{"formula": "BaSnSb2S6", "sg": "P2_1/c", "xc": "ML-DFT (r2SCAN)", "phonon contribution to the Helmholtz free energy (T = 200 K) [meV per atom]": 4.7}
{"formula": "Ca16Co56Ir7W", "sg": "P42/mnm", "xc": "ML-DFT (r2SCAN)", "ρλ product along the least favorable axis [×10⁻¹⁶ Ω m²]": 40.5}
{"formula": "K2Li2Ba4Ag4Po3N9", "sg": "Pmm2", "xc": "ML-DFT (r2SCAN)", "density ρ [g/cm3]": 5.93}
{"formula": "CsTa8Ru4S2", "sg": "P63mc", "xc": "ML-r2SCAN+rVV10", "largest intraband plasma frequency [eV]": 2.67}